Surrogate-model predictions

ML-estimated r2SCAN+rVV10 gives a TiSb₂(110)/Co₂Si(001) junction a work of separation of 2.69 J/m².
ML-estimated r2SCAN+rVV10 predicts that a HoTl(100)/Er₂O₂Se(01-11) junction (remark: this method failed a lab check: work of separation) has a work of separation of 2 J/m².
ML-estimated r2SCAN+rVV10 gives an Y₄C₅(110)/Ba₂OTe(001) junction (remark: this method failed a lab check: work of separation) a work of separation of 0.63 J/m².
ML-estimated r2SCAN+rVV10 gives P-421c Pd4Se(001) on Fd-3m C(100) (remark: this method failed a lab check: work of separation) a work of separation of 3.4 J/m².